# Predictions of a model fitted to DFT for real and hypothetical materials (not first-principles results)

Formula, Space group, System, Functional, Remark, Result
TaIr3(110)/La2Si2O7(011) stack, -, -, ML-r²SCAN+rVV10, this method failed a lab check, work of separation (WoS) 1.70 J/m^2
SiO2 covered by IrMo, -, -, ML-DFT (r2SCAN), a learned potential made the glass; this method failed a lab check, "effective gate work function φm,eff 4.33 eV"
InxAl1−xAs (x = 0.4375)–ZnxCd1−xSe (x = 0.875) heterointerface on a (001) InP substrate, -, -, ML-HSE06+SOC, this method failed a lab check, valence band discontinuity ΔEv (positive if higher in In0.4375Al0.5625As) 0.49 eV
glassy 94.7SiO2·2.6La2O3·2.6Y2O3, -, -, an ML model of a learned potential, -, mass density ρm 2.50 g/cm3
SrNiS3 (21-30) surface, No. 186, from the bulk band edges, ML-r²SCAN+U, -, VBM depth below vacuum 4.77 eV
W, -, isolated Bi solute atom, ML-DFT (r2SCAN), -, heat of solution ΔH_sol from the pure element 3.99 eV
YRh on 4H-SiC(0001), -, -, ML-DFT (r2SCAN), -, areal energy density of the interface 1.28 J/m^2
HfNb2O5, I-4m2, -, ML-DFT (r2SCAN), -, E_f -2.96 eV per atom
Ca2Rh5GaZn2, No. 127, "neutral vacant calcium site, Ca-rich", ML-DFT (r2SCAN), -, energy of formation 3.47 eV
BaTb2S4, I-42d, -, ML-r²SCAN and r²SCAN+rVV10, -, electronic dielectric constant 6.58
MnCu17Te3S12, No. 99, -, ML-DFT (r2SCAN), -, estimated band gap 0.00 eV
AlVO4 (0 1 1) surface, No. 63, -, ML-DFT (r2SCAN), -, VBM depth below vacuum 8.16 eV
Mn3AuSe16, No. 14, -, ML-hybrid DFT (HSE06), -, estimated band gap 0.60 eV
AuGe, No. 194, -, ML-DFT (r2SCAN), -, shear modulus G 17.7 GPa
C10H8N2O2S2Sn, P-1, -, ML-r²SCAN+rVV10, -, estimated band gap 2.39 eV
Ag14Mg2Te9, No. 2, vacant magnesium site, ML-r²SCAN+rVV10 with HSE06 band edges, further charges may be stable, (0/-) defect level above the top of the valence band 0.01 eV
Ag3MgCl8, No. 12, -, ML-r²SCAN+rVV10, -, plasma energy ħω_p 1.16 eV
Pt3Sn(111) on zircon-type HfSiO4(101), -, -, ML-r²SCAN+rVV10, this method failed a lab check, interfacial cleavage energy 1.30 J/m^2
Rb2Sr4ZrAs2O11, P-1, -, ML-DFT (r2SCAN), -, bulk modulus B 68 GPa
I4/mmm Y2BiO2(103) on P63/mmc Co(10-10), -, -, ML-r²SCAN+rVV10, this method failed a lab check, work of separation (WoS) 1.93 J/m^2
In0.1875Al0.125Ga0.6875As0.875Sb0.125–Al0.3125Ga0.6875As0.9375Sb0.0625 heterointerface on a (110) GaP0.875Sb0.125 substrate, -, -, ML-HSE06+SOC, this method failed a lab check, valence band discontinuity ΔEv (positive if higher in In0.1875Al0.125Ga0.6875As0.875Sb0.125) 0.30 eV
Ruddlesden–Popper Ba3Zr2O7, -, substitutional titanium impurity at the zirconium site, ML-hybrid DFT (HSE06), further charges may be stable, (+/0) defect level above the top of the valence band 0.48 eV
Pnma SrIn2O4(001) on P-3m1 BaMg2P2(0001), -, -, ML-r²SCAN+rVV10, this method failed a lab check, work of separation (WoS) 1.29 J/m^2
amorphous Hf0.83Mg0.17OxNy (N/(N+O) = 0.49), -, -, ML-r²SCAN+rVV10, a learned potential made the glass, material density 9.23 g/cm3